Machine-learning estimates (not first-principles results).

At the ML model of a dielectric-dependent hybrid+SOC level, the β-AlIn0.25Ga0.75O3–β-(Al0.75Ga0.25)2O3 heterointerface, strained to β-Al0.5In0.25Ga1.25O3 (−201) (remark: this method failed a lab check) shows a valence-band offset (first layer minus the second layer) of 0.31 eV.